Predictions of a model fitted to DFT for materials that may not exist:

With ML-r2SCAN, we obtain for LiInFe4CuSb (F-43m) a C_abs/V of a small sphere in water (400–700 nm) of 17.4 μm²/μm³.
Calculations on Sr2AgAuP2 (P-6m2) with ML-r2SCAN yield a C_abs/V of a small sphere in water (400–700 nm) of 8.34 μm²/μm³.
Calculations on MgYSr2 (P4mm) with ML-r2SCAN yield a C_abs/V of a small sphere in water (400–700 nm) of 39.8 μm²/μm³.
With ML-r2SCAN, we obtain for Pt3OsIrMgCa (Cm) a C_abs/V of a small sphere in water (400–700 nm) of 13.4 μm²/μm³.
With ML-r2SCAN, we obtain for BiTiHf2C2 (P6_3/mmc) a C_abs/V of a small sphere in water (400–700 nm) of 16.9 μm²/μm³.
Calculations on Cr9SrCa2 (R-3m) with ML-r2SCAN yield a C_abs/V of a small sphere in water (400–700 nm) of 16.4 μm²/μm³.
Calculations on Ti3Al25Sb3F6 (P4/nmm) with ML-r2SCAN yield a C_abs/V of a small sphere in water (400–700 nm) of 9.7 μm²/μm³.
Calculations on Cu4FeNb4Ti3Ge4 (F-43m) with ML-r2SCAN yield a C_abs/V of a small sphere in water (400–700 nm) of 11.1 μm²/μm³.
With ML-r2SCAN, we obtain for AlRhSb (P-6m2) a C_abs/V of a small sphere in water (400–700 nm) of 15.5 μm²/μm³.
Calculations on NdSr5Au4 (P4/mmm) with ML-r2SCAN yield a C_abs/V of a small sphere in water (400–700 nm) of 43.7 μm²/μm³.
Calculations on Rh2Cd10Li4Sr (C2/m) with ML-r2SCAN yield a C_abs/V of a small sphere in water (400–700 nm) of 20.5 μm²/μm³.
With ML-r2SCAN, we obtain for HfIr2Si (Cmcm) a C_abs/V of a small sphere in water (400–700 nm) of 10.6 μm²/μm³.